H38C20NClO12 (P1), V_O[0] / ML-r2SCAN meta-GGA / change in net magnetic moment per vacancy: -0.005 Bohr magnetons
Sr5VO12 (C2/m), Vac_O[0] / ML-r2SCAN meta-GGA / change in net magnetic moment per vacancy: -0.043 Bohr magnetons
TlCuHfS3 (Cmcm), neutral S vacancy / ML-r2SCAN+rVV10 / change in net magnetic moment per vacancy: -0.001 Bohr magnetons
PdSe (P42/m), V_Se[0] / ML-r2SCAN+rVV10 / change in net magnetic moment per vacancy: 0.004 Bohr magnetons
Ra2Bi2Te5 (P-3m1), V_Te[0] / ML-r2SCAN+rVV10 / change in net magnetic moment per vacancy: 0.000 Bohr magnetons
In2Ir2O7 (P3121), neutral O vacancy / ML-r2SCAN meta-GGA / change in net magnetic moment per vacancy: 0.013 Bohr magnetons
Sr2SiSe4 (P21/m), V_Se[0] / ML-HSE06+D3 / change in net magnetic moment per vacancy: 0.003 Bohr magnetons
TlTaO4 (P2/c), neutral O vacancy / ML-HSE06 hybrid DFT / change in net magnetic moment per vacancy: 0.002 Bohr magnetons
LiAl2PS2 (I-4m2), V_S[0] / ML-r2SCAN meta-GGA / change in net magnetic moment per vacancy: -0.002 Bohr magnetons
BaIrAs2 (C2/m), V_Ba[0] / ML-r2SCAN meta-GGA / change in net magnetic moment per vacancy: -0.001 Bohr magnetons
Cd3GaSbSe2S (Pmm2), V_Se[0] / ML-r2SCAN meta-GGA / change in net magnetic moment per vacancy: -0.001 Bohr magnetons
ZnCr2Fe2Ir4W2 (C2), V_Fe[0] / ML-r2SCAN meta-GGA / change in net magnetic moment per vacancy: 2.384 Bohr magnetons
CoIn2GeO6 (R3), V_O[0] / ML-r2SCAN+U / change in net magnetic moment per vacancy: 0.003 Bohr magnetons
high-temperature tetragonal NbPO5, V_O[0] / ML-r2SCAN meta-GGA / change in net magnetic moment per vacancy: 0.002 Bohr magnetons
ZrNi2Pd (I4/mmm), neutral Ni vacancy / ML-r2SCAN meta-GGA / change in net magnetic moment per vacancy: 0.001 Bohr magnetons
AgAlOSe (I212121), V_Ag[0] / ML-r2SCAN+rVV10 / change in net magnetic moment per vacancy: 0.011 Bohr magnetons
Sr4Cu2Sc2O9 (Fmmm), V_O[0] / ML-r2SCAN meta-GGA / change in net magnetic moment per vacancy: 0.003 Bohr magnetons
Fe5Ir3 (Cmmm), V_Ir[0] / ML-r2SCAN meta-GGA / change in net magnetic moment per vacancy: -1.751 Bohr magnetons
Ta2Ti3Zn3Si2Mo4C4 (P4mm), V_C[0] / ML-DFT (PBEsol) / change in net magnetic moment per vacancy: -0.001 Bohr magnetons
WCo2Ni3Pd3 (Pmmm), neutral Ni vacancy / ML-r2SCAN meta-GGA / change in net magnetic moment per vacancy: 0.147 Bohr magnetons
Ag2CdSiTe2S2 (C2), V_Te[0] / ML-r2SCAN meta-GGA / change in net magnetic moment per vacancy: 0.001 Bohr magnetons
Li2Ni3Te4 (P-1), V_Te[0] / ML-r2SCAN meta-GGA / change in net magnetic moment per vacancy: 0.005 Bohr magnetons
ZrPd3 (I4/mmm), V_Pd[0] / ML-DFT-LDA / change in net magnetic moment per vacancy: -0.001 Bohr magnetons
ScHf3Pt4Pb4 (P-43m), neutral Hf vacancy / ML-r2SCAN meta-GGA / change in net magnetic moment per vacancy: -0.004 Bohr magnetons